Estimated by a model fitted to DFT

We ran ML-predicted HSE on In on Al's site next to interstitial F in alpha-Al2O3 [R-3c] and found that its pair binding energy for (In_{Al}–Fᵢ)• formed from In_{Al}× + Fᵢ• (energy released on pairing) is 0.27 eV.
We ran ML-HSE on the Ba–Br complex (BaZr–BrO) in HfZrO₄ (hafnium zirconate) [Pc] (chemically ordered alloy) and found that its pair binding energy for (Ba_{Zr}–Br_{O})•••• formed from Ba_{Zr}• + Br_{O}••• (energy released on pairing) is 0.75 eV.
When the Co–Li complex (Coᵢ–Liᵢ) in diamond cubic elemental silicon [Fd3̄m] is calculated with ML-HSE, the pair binding energy for neutral pair from neutral constituents (energy released on pairing) is 0.27 eV.
We ran ML-r²SCAN on S interstitial migration in fluorite-type calcium difluoride (2- charge state) and found that its migration barrier is 1.02 eV.